Approximate values: calculated results with some random noise added.

For a system consisting of Sc in Ag at 550 K, the approximate r²SCAN grain boundary segregation free energy is about -0.16 eV.
This section concerns C on the O site paired with Sn on the Ga site (CO–SnGa) in β-Ga2O3, whose metastable acceptor level (0/-) below E_c in approximate HSE06 is about 0.71 eV.
Result for vacancy-mediated Si diffusion on the Hf sublattice in polar orthorhombic HfO2 (Pca21, q = -4), approximate r²SCAN level, three-dimensional diffusion barrier (upper limit): 4.0 eV.
The approximate HSE06 metastable double donor level (2+/+) below E_c for Sn on Ga's site next to a vacancy of As in zinc-blende GaAs (F-43m) (remark: Sn_Ga–v_As can rearrange into a lower defect) is 0.48 eV.
This section concerns monolayer Bi2Te2Se stacked on monolayer HfNBr, whose conduction band offset of Bi2Te2Se with respect to HfNBr in approximate r²SCAN+rVV10 with HSE06 band edges is -0.95 eV.
